Predictions of a model fitted to DFT for known or invented materials:

junction between Hg0.5Zn0.5Se0.5Te0.5 and InP on a (001) InP substrate by ML-HSE06 + spin-orbit coupling (remark: this method failed a lab check) => electron barrier from the first layer into the second 0.24 eV
K2GeO2S in C2/m, no. 12, Ge on the K site, in the growth environment that most promotes this defect by ML-r2SCAN with HSE06 band edges (remark: further charges may be stable) => formation energy with Fermi level in mid gap 1.87 eV
amorphous Si2Te70Se28 by ML-r2SCAN+rVV10 (remark: a learned potential made the glass) => Young's modulus 17.5 GPa
InV5Mn4TaO20 in P-1, no. 2 by ML-r2SCAN+U => estimated band gap 1.16 eV
amorphous Mg21S59Te20 by ML-r2SCAN+rVV10 (remark: a learned potential made the glass) => density 3.39 g/cm³
Pm-3m HoMg(110) on R3m BaTiO3(11-20) by ML-r2SCAN+rVV10 with HSE06 band edges (remark: this method failed a lab check; 4f levels left out) => electron barrier 0.23 eV
MgAl2SiN4 in I-42m, Ni on Mg's site, in the growth that favours it most by ML-r2SCAN with HSE06 band edges (remark: further charges may be stable) => formation energy with Fermi level in mid gap 1.33 eV
amorphous Si0.79Zr0.13Ca0.05Y0.03O1.712N0.149 by ML-r2SCAN+rVV10 (remark: a learned potential made the glass) => formation energy -2.91 eV/atom